compound  symmetry  functional  result
C<sub>11</sub>H<sub>10</sub>CoN<sub>2</sub>O<sub>5</sub>  No. 2  ML-r2SCAN+rVV10  hole mass 18.8 m_e
MgCCl  No. 12  ML-r2SCAN meta-GGA  mean electron effective mass 0.94 electron masses